A fitted model's guesses

ML-r2SCANh predicts that K2Sn2O3 (I213) has a high-frequency dielectric constant ε_∞ of 4.23.

ML-hybrid DFT (HSE06) gives monoclinic FeRuCl6 (Cc, No. 9) a high-frequency dielectric constant ε_∞ of 4.49.

ML-DFT (r2SCAN) predicts that monoclinic CaTa2Ge2O10 (P21/m, No. 11) has a high-frequency dielectric constant ε_∞ of 3.80.

ML-DFT (r2SCAN) predicts that orthorhombic Cd2WO3F4 (P2221, No. 17) has a high-frequency dielectric constant ε_∞ of 3.21.

ML-hybrid DFT (HSE06) gives orthorhombic Na2PdO2 (Cmc21, No. 36) a high-frequency dielectric constant ε_∞ of 4.01.

ML-hybrid DFT (HSE06) predicts that tetragonal CaSi4O4 (I41/amd, No. 141) has a high-frequency dielectric constant ε_∞ of 4.86.

ML-r2SCANh predicts that Na3Ta3O6(BO3)2 (P-62m) has a high-frequency dielectric constant ε_∞ of 3.75.

ML-DFT (r2SCAN) predicts that triclinic C15H11NO2 (P-1, No. 2) has a high-frequency dielectric constant ε_∞ of 3.22.